Rough figures, taken from calculations and perturbed at random

## ordered Hf0.5Zr0.5O2 in Pc, complex formed by a Ta substitutional on Hf and a Sr substitutional on Hf (Ta_Hf–Sr_Hf), an ordered alloy
approximate HSE results
remark: the host may rearrange around Sr_Hf–Ta_Hf(+2); the host may rearrange around Sr_Hf(+1)
binding energy E_b ((Sr_Hf–Ta_Hf)⁺² from Sr_Hf⁺¹ + Ta_Hf⁺¹, positive means attraction): 0.11 eV

## rhombohedral LaAlO3 in R-3c, N on O's site next to Si on Al's site
approximate HSE results
remark: N_O–Si_Al(+5) may not be converged
binding energy E_b (p-type limit, E_F = E_v, positive means attraction): -0.21 eV

## alpha-quartz SiO2 in P3221, C on O's site next to Sn on Si's site
approximate HSE results
binding energy E_b (neutral defects, positive means attraction): 0.88 eV

## rutile (TiO2), complex formed by a Mg substitutional on Ti and a F substitutional on O (Mg_Ti–F_O)
approximate HSE results
remark: sensitive to the host's soft mode
binding energy E_b ((F_O–Mg_Ti)⁻¹ from F_O⁺¹ + Mg_Ti⁻², positive means attraction): 0.53 eV

## wurtzite AlN in P63mc, Sc on Al's site next to a vacancy of N
approximate HSE results
remark: at or just beyond a band edge in HSE06
E_CBM - E(−2/−3): -0.09 eV

## Si, Be diffusing interstitially, +2 charge state
approximate r²SCAN results
remark: The lowest form's or the saddle's largest moves, in the smaller cell and then in HSE06, add up to over 0.8 Å, so HSE06's value is less sure
3D migration barrier: 0.11 eV

## GeO2 in P3121, Ta migration by the interstitial mechanism, α-quartz, charge +2, unpaired electrons: 1
approximate r²SCAN results
remark: In r2SCAN a form with the displaced host atom further from the guest, or the host further rearranged, lies up to 0.3 eV below the lowest compact form
migration energy barrier along the [0 0 1] direction: 1.23 eV

## Ga1 N1, vacancy-mediated P diffusion on the N sublattice, +1 charge state
approximate r²SCAN results
3D migration barrier: 4.78 eV

## 4H-SiC in P63mc, O on C's site next to O on C's site
approximate HSE results
binding energy E_b (n-type limit, E_F = E_c, positive means attraction): 1.32 eV

## molybdenite (MoS2) in P6_3/mmc, complex formed by a Ti substitutional on Mo and a Se substitutional on S (Ti_Mo–Se_S)
approximate HSE results
E(−1/−2) - E_VBM: 0.46 eV

## monoclinic HfO2 in P2_1/c, complex formed by a Si substitutional on Hf and a Nb substitutional on Hf (Si_Hf–Nb_Hf)
approximate HSE results
binding energy E_b ((Nb_Hf–Si_Hf)⁺¹ from Nb_Hf⁺¹ + Si_Hf⁰, positive means attraction): 0.7 eV

## SiGe in F-43m, vanadium migration by the interstitial mechanism, ordered zinc-blende, charge +2, unpaired electrons: 3
approximate r²SCAN results
3D migration barrier: 1.52 eV

## O1 Zn1, complex formed by a vacant Zn site and a Mg substitutional on Zn (Va_Zn–Mg_Zn)
approximate HSE results
binding energy E_b ((Mg_Zn–Va_Zn)⁻² from Mg_Zn⁰ + Va_Zn⁻², positive means attraction): -0.18 eV

## cubic BN, complex formed by a C substitutional on B and a C substitutional on B (C_B–C_B)
approximate HSE results
binding energy E_b (neutral defects, positive means attraction): 1.73 eV

## β-Ga2O3 in C2/m, Ti on Ga's site next to a vacancy of O
approximate HSE results
E(+1/0) - E_VBM: 3.46 eV

## beta-Si3N4, complex formed by a vacant N site and a C substitutional on N (Va_N–C_N)
approximate HSE results
remark: C_N–v_N(-4) may not be converged; at or just beyond a band edge in HSE06
E(−3/−4) - E_VBM: 5.6 eV

## monoclinic ZrO2 in P2_1/c, complex formed by a vacant Zr site and a Hf substitutional on Zr (Va_Zr–Hf_Zr)
approximate HSE results
remark: the host may rearrange around Hf_Zr–v_Zr(0); Hf_Zr–v_Zr can rearrange into a lower defect; the host may rearrange around v_Zr(0); v_Zr can rearrange into a lower defect
binding energy E_b (neutral defects, positive means attraction): 0.12 eV

## Al1 As1, vacancy-mediated S diffusion on the As sublattice, +2 charge state
approximate r²SCAN results
remark: The guest and the vacancy have formal charges of one sign, so they may repel, and be kept together only by the definition
3D migration barrier: 2.71 eV

## La2 O3 in P-3m1, Fe diffusing interstitially, hexagonal, +3 charge state, unpaired electrons: 5
approximate HSE results
remark: The lowest form's or the saddle's largest moves, in the smaller cell and then in HSE06, add up to over 0.8 Å, so HSE06's value is less sure
energy barrier for migration within the (0 0 1) plane: 0.96 eV

## O3 Y2 in Ia-3, vacancy-mediated B diffusion on the Y sublattice, bixbyite, -3 charge state
approximate r²SCAN results
3D migration barrier: 2.3 eV

## hafnon (HfSiO4), complex formed by a Ti substitutional on Hf and a F substitutional on O (Ti_Hf–F_O)
approximate HSE results
remark: the host may rearrange around F_O(-1)
binding energy E_b ((F_O–Ti_Hf)⁻³ from F_O⁻¹ + Ti_Hf⁻², positive means attraction): -1.36 eV

## sphalerite (ZnS), complex formed by H at an interstitial site and a vacant Zn site (H_i–Va_Zn)
approximate HSE results
binding energy E_b (neutral defects, positive means attraction): 3.82 eV

## cubic Sc2O3, complex formed by H at an interstitial site and H at an interstitial site (H_i–H_i)
approximate HSE results
binding energy E_b (n-type limit, E_F = E_c, positive means attraction): -0.01 eV

## Cu, vacancy-mediated Ni diffusion on the Cu sublattice
approximate r²SCAN results
3D migration barrier: 1.47 eV

## Mg1 O1, complex formed by a Ti substitutional on Mg and a Na substitutional on Mg (Ti_Mg–Na_Mg)
approximate HSE results
binding energy E_b ((Na_Mg–Ti_Mg)⁺¹ from Na_Mg⁻¹ + Ti_Mg⁺², positive means attraction): 1 eV

## Se1 Zn1, B diffusing interstitially, +1 charge state
approximate r²SCAN results
3D migration barrier: 0.55 eV